# Surrogate-model predictions for materials that may not exist (not simulated directly)

crystal  space group  system  method  remark  result
La₂Pt₃CuP₄  P-4m2  -  ML-r2SCAN meta-GGA  -  formation energy from the elements -1.1 eV/atom
Ag(001) on SrF2(111) (fluorite structure)  -  -  ML-r2SCAN+rVV10  this method failed a lab check  ideal work of separation (W_sep) 0.4 J/m^2
TiPt2Cu  I4/mmm  (100) surface  ML-r2SCAN+rVV10  -  vacuum work function 4.7 eV
SrScPt  P4/nmm  -  ML-r2SCAN+rVV10  -  bulk modulus B0 50 GPa
VNi₂/ZnO(0001)  -  -  ML-r2SCAN with HSE06 band edges  this method failed a lab check  n-type barrier height -0.7 eV
Be₁₉N₁₂S(10-10) slab  P6₃/mmc  -  ML-r2SCAN meta-GGA  -  ionisation energy 5.0 eV
Sc12AlNi9IrPt2  Im-3  -  ML-r2SCAN meta-GGA  -  bulk modulus B0 124 GPa
Cr  Im-3m  dilute limit of Mo doping  ML-r2SCAN meta-GGA  -  heat of solution ΔH_sol from the pure element 0.6 eV
PdAu3Ga2  C2/m  -  ML-r2SCAN meta-GGA  -  bulk modulus B0 126 GPa
a-Te-Se-Sb (28 at.% Se and 21 at.% Sb, balance Te)  -  -  ML-r2SCAN+rVV10  a learned potential made the glass  E 20 GPa
a-La₁₇.₈Sn₁₆.₃Y₃.₈O₅₆.₅N₅.₆  -  -  ML-r2SCAN with HSE06's shift  a learned potential made the glass; this method failed a lab check  estimated optical band gap (Tauc) 3.3 eV
C14H16N2OPt  P-1  -  ML-r2SCAN+rVV10  -  electron band mass 5 m_e
Sr₈Tm₂Zn₃InCu₄  Pmn2₁  -  ML-r2SCAN meta-GGA  -  formation energy from the elements -0.1 eV/atom
CoV₂(Sb₂O₇)₂  P2₁/c  -  ML-HSE06 hybrid DFT  -  estimated electronic band gap 2.1 eV
Cr₂InCu₂BSe₈  Imma  -  ML-r2SCAN meta-GGA  -  formation energy from the elements -0.5 eV/atom
Ca3In2As4  Pnnm  (211) surface  ML-r2SCAN meta-GGA  -  ionisation energy 4.0 eV
LaCuHf2N4  Cmcm  Ta on Hf's site  ML-HSE06 hybrid DFT  further charges may be stable  trap level Et − Ev (+1/0) 0.9 eV
amorphous Sr51In33Co16 oxide  -  -  ML-r2SCAN+rVV10  a learned potential made the glass  ρ 5.3 g/cm^3
HgCdTe₂(001) [zincblende (100)]/Sr₂SnS₄(010)  -  -  ML-r2SCAN+rVV10 with HSE06 band edges  -  valence band offset Ev(film) − Ev(substrate) 1.1 eV
a-(Si₀.₈₄Hf₀.₁₆)O₂  -  -  ML-r2SCAN with HSE06's shift  a learned potential made the glass; this method failed a lab check  estimated optical band gap (Tauc) 6.5 eV
a-In-Ta-Li-O (cation ratio In:Ta:Li = 78:16:6)  -  -  ML-r2SCAN+rVV10  a learned potential made the glass  E 104 GPa
Al₃Pb/a-HfSiO₄ interface  -  -  ML-r2SCAN meta-GGA  a learned potential made the glass; this method failed a lab check  EWF 4.0 eV
a-Si-S-Ga (36 at.% S and 27 at.% Ga, balance Si)  -  -  ML-r2SCAN with HSE06's shift  a learned potential made the glass; this method failed a lab check  estimated optical band gap (Tauc) 1.4 eV
CdTe/InAlSb (In content 31.25%) interface, strained to In₀.₇₅Al₀.₂₅As (001)  -  -  ML-HSE06+SOC  this method failed a lab check  conduction band offset Ec(second layer) − Ec(first layer) 0.4 eV
La₂ZrLiN₄  P2/m  -  ML-r2SCAN meta-GGA  -  formation energy from the elements -1.3 eV/atom
YbNbO₄  C2/c  -  ML-r2SCAN and HSE06  -  static εr 20
Co₂MnSi(110) grown on BaAgP(11-20)  -  -  ML-r2SCAN+rVV10  this method failed a lab check  separation work 2.0 J/m^2
GaP0.6875Sb0.3125/In0.375Ga0.625As0.8125P0.1875 on GaAs(001)  -  -  ML-HSE06+SOC  this method failed a lab check  valence band offset Ev(first layer) − Ev(second layer) 0.1 eV
C  P6₃/mmc  dilute substitutional Ti (TiC)  ML-r2SCAN+rVV10  -  heat of solution ΔH_sol from the pure element 3.2 eV
ordered Cs₂K₀.₂₅Na₀.₇₅BiCl₆(001) slab  P-1  -  ML-r2SCAN+rVV10  -  ionisation energy 6.3 eV
YAg₃Co₄O₁₂  Im-3  -  ML-r2SCAN+U  -  electron band mass 1.7 m_e
Ag2FeBO4  I-4  -  ML-r2SCAN+rVV10  -  rigidity modulus 29 GPa